README: all listed values are machine-learned estimates of what the stated method would give and should not be cited as calculations or measurements. Some random noise has been added.

The table lists the estimated r2SCAN meta-GGA work of separation (relaxed separated slabs minus the joined interface, per unit area, with the impurity on its preferred side) for the Co(0001)/WO3(001) stack with 2.8 chlorine atoms per square nanometre between the layers (remark: not checked against measurements) as 0.32 J/m2.
Estimated r2SCAN meta-GGA | Ag(111) bonded to Ta-terminated TaB2(0001) with 10.4 atoms of fluorine per square nanometre in between (remark: not checked against measurements) | work of adhesion (energy per area to part the interface into relaxed surfaces, leaving the impurity where the energy is lower) | 0.39 J/m2
The relaxed separation work (lower of the values for leaving the impurity on the film or on the substrate) that estimated r²SCAN+rVV10 assigns to Ca(111) bonded to TiN(110) with 12.9 carbon atoms per square nanometre in between (remark: this method has passed no lab check, and failed one on pairs that react) is 1.6 J/m2.
System: Ca(111) bonded to Ti-terminated Ti2AlC(0001) with an amount of carbon equivalent to 1 ML in between (remark: this method has passed no lab check, and failed one on pairs that react); functional: estimated r²SCAN+rVV10; relaxed work of separation (impurity left on the energetically preferred surface): 3.25 J/m2.
We consider CuZn(110) bonded to CoSi(110) with carbon at a dose of 2.8e14 cm^-2 in between (remark: this method has passed no lab check, and failed one on pairs that react), for which the estimated r²SCAN+rVV10 relaxed work of separation (cost per unit area of detaching the film, with the impurity on the more favourable face) is 2.6 J/m2.
If estimated r²SCAN+rVV10 is used for an overlayer of Au(111) on B-terminated ReB2(0001) with 3.9 atoms/nm² of carbon at the buried interface (remark: this method has passed no lab check, and failed one on pairs that react), the resulting relaxed work of separation (cost per unit area of detaching the film, with the impurity on the more favourable face) is 1.02 J/m2.
In this work, the relaxed separation work (lower of the values for leaving the impurity on the film or on the substrate) for NiAl(110) deposited over an amount of manganese equivalent to 0.44 ML on Mo5Si3(101) (remark: not checked against measurements) at the estimated r2SCAN meta-GGA level is 3.00 J/m2.
Note that the estimated r²SCAN+rVV10 separation energy per unit area (after relaxation, impurity kept on the side that minimizes the energy) for Sn(100) in contact with Pd2Si(10-11) across an interface containing 0.57 ML of chlorine (remark: this method has passed no lab check, and failed one on pairs that react) is about 0.6 J/m2.
In estimated r²SCAN+rVV10, the work of separation associated with the interface between Ni(001) and LiF(110) containing an amount of nitrogen equivalent to 2/3 ML (remark: this method failed a lab check: a work of adhesion's change between two substrates) is about 0.5 J/m2.
Turning to SnO2(110) coated with Rh(001), with 0.23 ML of titanium at the boundary (remark: this method failed a lab check: a work of adhesion's change between two substrates), the estimated r²SCAN+rVV10 work of adhesion (energy per area to part the interface into relaxed surfaces, leaving the impurity where the energy is lower) amounts to 2.17 J/m2.
The estimated r²SCAN+rVV10 value of the work of separation for the Au(001)/B-terminated NbB2(0001) interface with 1.0e15 atoms/cm² of sulfur (remark: this method has passed no lab check, and failed one on pairs that react) is about 1.0 J/m2.
